These calculated values have been blurred a little, so none is exact

Si substituting for Ga next to an extra H atom between lattice sites in zinc-blende GaP (F-43m) was studied in approximate HSE06, where its binding energy (positive if they attract) (Si_Ga(+1) + H_i(+1) → Si_Ga–H_i(+2)) equals -0.54 eV.
Within approximate HSE06, a complex of N on the O site and Y on the Hf site in monoclinic HfO2 (P21/c) is found to have a binding energy (positive if they attract) (Fermi level at mid-gap) of -0.6 eV.
Within approximate HSE06, a single Na atom replacing Ca next to Na occupying one Ca site in fluorite CaF2 is found to have a binding energy (positive if they attract) (Na_Ca(0) + Na_Ca(+1) → Na_Ca–Na_Ca(+1)) of 0.46 eV.
The La_Al-Y_Al pair in α-Al2O3 (R-3c) was studied in approximate HSE06, where its defect-pair binding energy for La_Al(+1) + Y_Al(0) → La_Al–Y_Al(+1) equals 0.18 eV.
Within approximate HSE06, a nearest-neighbor pair of a zinc atom occupying an aluminum site and substitutional oxygen on the nitrogen sublattice in wurtzite AlN is found to have a charge-neutral pair binding energy of 5.96 eV.
H at an interstitial site in the first coordination shell of C at a site normally held by B in BN (F-43m) was studied in approximate HSE06, where its binding energy evaluated at the conduction band's bottom equals 2.31 eV.
Within approximate HSE06, the N_O-H_i pair in alpha-quartz GeO2 (P3121) is found to have an energy gain upon N_O(-1) + H_i(+1) → N_O–H_i(0) of 2.3 eV.
A N atom at an interstitial site beside a F atom occupying a C site in 4H-SiC was studied in approximate HSE06 (remark: F_C–N_i can rearrange into a lower defect; N_i can rearrange into a lower defect), where its complex binding energy for total charge +1 equals 3.85 eV.
Within approximate HSE06, Zn substituting for Ga paired with a single H interstitial at nearest-neighbour distance in InGaZnO4 (P2/m) (an ordered alloy) is found to have a complex binding energy for total charge +1 of -0.09 eV.
Within approximate HSE06, Cl occupying one O site next to Li occupying one Ga site in β-Ga2O3 (remark: the host may rearrange around Cl_O–Li_Ga(+2)) is found to have an equilibrium binding energy at the host's own trapped hole's level of 0.86 eV.
Within approximate HSE06, the B_Si-Sb_Si complex in zinc-blende SiGe (an ordered alloy) (remark: B_Si(-1) can rearrange into a lower defect) is found to have a binding energy (positive if they attract) (B_Si(-1) + Sb_Si(+1) → B_Si–Sb_Si(0)) of 0.42 eV.
A vacancy on the O sublattice adjacent to substitutional Sr on the Hf site in Hf0.5Zr0.5O2 in hafnia's polar orthorhombic form, with Hf and Zr in alternate (001) planes was studied in approximate HSE06 (remark: the host may rearrange around Sr_Hf–v_O(+2); the host may rearrange around Sr_Hf(+2)), where its binding energy (positive if they attract) (Fermi level at the host's own trapped hole's level) equals 0.69 eV.
Within approximate HSE06, C on Si's site next to Ti on Si's site in beta-Si3N4 (P63/m) is found to have a complex binding energy for total charge +1 of 0.68 eV.
Within approximate HSE06, F on the O sublattice with F at a site normally held by O as its nearest neighbour in anatase TiO2 (I41/amd) is found to have a binding energy of the +2 complex of 0.43 eV.
A nearest-neighbor pair of a C_S substitution and C at a S site in tungstenite (WS2) (P63/mmc) was studied in approximate HSE06, where its binding energy for C_S(-1) + C_S(0) → C_S–C_S(-1) equals 1.07 eV.
Within approximate HSE06, Bi in place of one Si atom beside an Al_Si substitution in silicon is found to have an association energy for Al_Si(-1) + Bi_Si(+1) → Al_Si–Bi_Si(0) of 0.64 eV.
Within approximate HSE06, substitutional Si on the La site adjacent to the Zr_La substitutional defect in A-La2O3 (remark: the host may rearrange around Si_La–Zr_La(+3)) is found to have a stabilization energy of the pair in Si_La(+1) + Zr_La(+1) + h⁺ → Si_La–Zr_La(+3) of 0.52 eV.
Within approximate HSE06, a complex of N in place of one S atom and a S vacancy in 2H-MoS2 is found to have an energy gain upon N_S(0) + v_S(0) + h⁺ → N_S–v_S(+1) of 1.45 eV.
The Sc_Zr-V_O pair in monoclinic ZrO2 was studied in approximate HSE06, where its binding energy (positive if they attract) (Sc_Zr(0) + v_O(+2) → Sc_Zr–v_O(+2)) equals 0.19 eV.
Within approximate HSE06, a single Y atom replacing Hf adjacent to the N_O substitutional defect in HfSiO4 (I41/amd) (remark: N_O–Y_Hf(+4) may not be converged; the host may rearrange around N_O–Y_Hf(+4); N_O(+5) may not be converged; the host may rearrange around N_O(+5)) is found to have a binding energy (positive if they attract) (Fermi level at the valence band's top) of 1.43 eV.
Within approximate HSE06, As on C's site next to S on C's site in diamond (C) is found to have an energy released by the reaction As_C(+1) + S_C(+1) → As_C–S_C(+2) of -2.18 eV.
The first-neighbour pair formed by C on the Si sublattice and one Hf atom in place of a host Si atom in alpha-quartz SiO2 was studied in approximate HSE06 (remark: C_Si–Hf_Si can rearrange into a lower defect), where its binding energy for E_F pinned at the valence band's top equals 0.84 eV.
A vacancy left by a missing Sc atom and F occupying one O site on neighbouring sites in cubic Sc2O3 (Ia-3) was studied in approximate HSE06, where its binding energy (Fermi level at the conduction band's bottom) equals 0.59 eV.
Within approximate HSE06, a missing Mg atom beside a vacancy on the Mg site in MgO (Fm-3m) (remark: v_Mg–v_Mg(0) can rearrange into a lower defect; the host may rearrange around v_Mg–v_Mg(0)) is found to have a complex binding energy for total charge 0 of 1.45 eV.